# A fitted model's guesses for possibly hypothetical materials (not simulated directly)

With ML-r2SCAN shifted to the HSE06 gap, we obtain for rhombohedral PuZrO₄ in R3̄m, no. 166 a direct absorption coefficient at 589 nm of 0.0 per μm.
With ML-r2SCAN+rVV10 shifted to the HSE06 gap, we obtain for tetragonal BeHg₃S₄ in I4̄2m, no. 121 a direct absorption coefficient at 589 nm of 6.1 per μm.
Calculations on tetragonal SeH₆FeP₂O₆ in I4̄2m, no. 121 with ML-r2SCAN+U+rVV10 shifted to the HSE06 gap yield a direct absorption coefficient at 589 nm of 0.0 per μm.
Calculations on K3NaMnCl6 in C2/m with ML-r2SCAN+U+rVV10 shifted to the HSE06 gap yield a direct absorption coefficient at 589 nm of 0.0 per μm.
With ML-r2SCAN+rVV10 shifted to the HSE06 gap, we obtain for monoclinic TlRb₃Cs₂Cl₆ in C2/m, no. 12 a direct absorption coefficient at 589 nm of 0.0 per μm.
With ML-r2SCAN+U shifted to the HSE06 gap, we obtain for K2CoF4 in I4/mmm a direct absorption coefficient at 589 nm of 0.0 per μm.
Calculations on cubic NbSi₄N₇ in F4̄3m, no. 216 with ML-r2SCAN shifted to the HSE06 gap yield a direct absorption coefficient at 589 nm of 0.0 per μm.
Calculations on hexagonal Cr₂Na₃Br₉ in P6₃/mmc, no. 194 with ML-r2SCAN+U+rVV10 shifted to the HSE06 gap yield a direct absorption coefficient at 589 nm of 0.0 per μm.
With ML-r2SCAN+rVV10 shifted to the HSE06 gap, we obtain for orthorhombic SeO₃ (selenium trioxide) in Pnma, no. 62 a direct absorption coefficient at 589 nm of 0.0 per μm.
With ML-r2SCAN+rVV10 shifted to the HSE06 gap, we obtain for tetragonal Tl₂RbCsBr₈ in I4̄, no. 82 a direct absorption coefficient at 589 nm of 0.0 per μm.
Calculations on tetragonal ThCs₂BrCl₅ in I4mm, no. 107 with ML-r2SCAN+rVV10 shifted to the HSE06 gap yield a direct absorption coefficient at 589 nm of 0.0 per μm.
Calculations on Co2FeWO6 in P1 with ML-r2SCAN+U shifted to the HSE06 gap yield a direct absorption coefficient at 589 nm of 0.2 per μm.
Calculations on rhombohedral V₃HfO₆ in R3̄, no. 148 with ML-r2SCAN+U shifted to the HSE06 gap yield a direct absorption coefficient at 589 nm of 15.4 per μm.
With ML-r2SCAN shifted to the HSE06 gap, we obtain for Tl2SO2F4 in C2/m a direct absorption coefficient at 589 nm of 0.0 per μm.
With ML-r2SCAN shifted to the HSE06 gap, we obtain for orthorhombic In₂La₄Sr₆O₁₅ in Pnma, no. 62 a direct absorption coefficient at 589 nm of 0.0 per μm.
Calculations on Ca2Be13In3As13 in Ima2 with ML-r2SCAN shifted to the HSE06 gap yield a direct absorption coefficient at 589 nm of 3.2 per μm.
With ML-r2SCAN+rVV10 shifted to the HSE06 gap, we obtain for orthorhombic GdK₃P₂ in Ibam, no. 72 a direct absorption coefficient at 589 nm of 0.9 per μm.
Calculations on SrB2H5O9 in P1 with ML-r2SCAN+U shifted to the HSE06 gap yield a direct absorption coefficient at 589 nm of 0.1 per μm.
With ML-r2SCAN+rVV10 shifted to the HSE06 gap, we obtain for cubic GaTlFr₂Br₆ in Fm3̄m, no. 225 a direct absorption coefficient at 589 nm of 0.0 per μm.
Calculations on Sr4Cd2Sn2Se3S6 in C2/c with ML-r2SCAN shifted to the HSE06 gap yield a direct absorption coefficient at 589 nm of 0.1 per μm.
With ML-r2SCAN+rVV10 shifted to the HSE06 gap, we obtain for monoclinic Ca₃Li₄Si₂N₆ in C2/m, no. 12 a direct absorption coefficient at 589 nm of 0.0 per μm.
Calculations on tetragonal Mg₂TeO₄ in P4₁22, no. 91 with ML-r2SCAN+U shifted to the HSE06 gap yield a direct absorption coefficient at 589 nm of 0.0 per μm.
With ML-r2SCAN+rVV10 shifted to the HSE06 gap, we obtain for monoclinic SnSr₂AsP in P2₁/m, no. 11 a direct absorption coefficient at 589 nm of 14.2 per μm.
Calculations on orthorhombic Na₂BiI₅O₁₅ in Aem2, no. 39 with ML-r2SCAN shifted to the HSE06 gap yield a direct absorption coefficient at 589 nm of 0.0 per μm.